Machine-learning estimates, not calculations

Task: estimate the surrogate r2SCAN+rVV10 result for I41/amd TiO2(101) on Pbcm TlF(001).
Answer: ideal work of separation (W_sep) 0.6 J/m^2

Q: What does surrogate r2SCAN+rVV10 give for Ni3Si (111)/CoSi (110)?
A: The ideal work of separation (W_sep) is 3.67 J/m^2.

Task: estimate the surrogate r2SCAN+rVV10 result for ScB2 (0001)/SrGa4O7 (100) (remark: this method failed a lab check: work of separation).
Answer: ideal work of separation (W_sep) 3.8 J/m^2

Task: estimate the surrogate r2SCAN+rVV10 result for LuIr2 (110)/NaBr (110) (remark: this method failed a lab check: work of separation).
Answer: ideal work of separation (W_sep) 0.85 J/m^2

Q: What does surrogate r2SCAN+rVV10 give for BP (111)B/Ca3SiO (110)?
A: The ideal work of separation (W_sep) is 1.71 J/m^2.

Q: What does surrogate r2SCAN+rVV10 give for Fd-3m Ge(111) on P-1 HfZrO4(101) [baddeleyite (-101)]?
A: The ideal work of separation (W_sep) is 1.32 J/m^2.

Q: What does surrogate r2SCAN+rVV10 give for P63/mmc Sr(0001) on Fm-3m ZrN(100)?
A: The ideal work of separation (W_sep) is 0.99 J/m^2.

Q: What does surrogate r2SCAN+rVV10 give for NdSb (100)/SnO2 (100) (remark: this method failed a lab check: work of separation)?
A: The ideal work of separation (W_sep) is 1.39 J/m^2.

Q: What does surrogate r2SCAN+rVV10 give for Nb (110)/PdSe2 (001) (remark: this method failed a lab check: work of separation)?
A: The ideal work of separation (W_sep) is 2.85 J/m^2.

Q: What does surrogate r2SCAN+rVV10 give for Mo-terminated Mo3Si (110) (A15 type) covered by Ir (111) (remark: this method has passed no lab check, and failed one on pairs that react)?
A: The separation work is 5.2 J/m^2.

Task: estimate the surrogate r2SCAN+rVV10 result for LiC (011)/Bi2O2Se (101).
Answer: ideal work of separation (W_sep) 0.65 J/m^2

Task: estimate the surrogate r2SCAN+rVV10 result for Sr2Si (001)/NdOCl (001).
Answer: ideal work of separation (W_sep) 0.46 J/m^2